Estimates for ideal, clean interfaces

We ran ML-r²SCAN+rVV10 on Pm-3m Ti3AlN(111) on P63/mmc Zr(0001) and found that its work of separation is 4.4 J m-2.

When Sb(0001) on a NaCl(110) substrate is calculated with ML-r²SCAN+rVV10 (remark: this method failed a lab check: a work of adhesion's change between two substrates), the work of separation is 0.3 J m-2.

We ran ML-r²SCAN+rVV10 on cubic TiIr3(100)/cubic RbI(100) (remark: this method failed a lab check: work of separation) and found that its work of separation is 0.7 J m-2.

We ran ML-r²SCAN+rVV10 on orthorhombic PtGe2(110)/rhombohedral RbDyO2(0001) (remark: this method failed a lab check: work of separation) and found that its work of separation is 0.4 J m-2.

We ran ML-r²SCAN+rVV10 on rhombohedral RbHoS2(10-11)/orthorhombic AlGaN2(010) [wurtzite (10-10)] and found that its work of separation is 0.7 J m-2.

When cubic YbHg(111)/cubic CdSe(110) is calculated with ML-r²SCAN+rVV10 (remark: this method failed a lab check: work of separation), the work of separation is 1.4 J m-2.

We ran ML-r²SCAN+rVV10 on orthorhombic TiGe2(001)/rhombohedral Ti2O3(0001) and found that its work of separation is 2.5 J m-2.

We ran ML-r²SCAN+rVV10 on AuCu3-type TmIn3(110)/fcc Cu(110) and found that its work of separation is 2.6 J m-2.